Machine-learning estimates, not calculations

Calculations on W incorporated on the Zr sublattice paired with F incorporated on the O sublattice in baddeleyite (zirconia) with ML-estimated HSE06 yield a complex binding energy (Fermi level at the host's own trapped hole's level, isolated defects minus complex) of -0.38 eV.

Calculations on Te incorporated on the As sublattice paired with Ca incorporated on the Ga sublattice in CuAu-I ordered GaInAs2 (alloy in an ordered configuration) with ML-predicted HSE06 yield a complex binding energy (Ca_Ga′ + Te_As^{•} → (Ca_Ga–Te_As)^{×}, isolated defects minus complex) of 0.39 eV.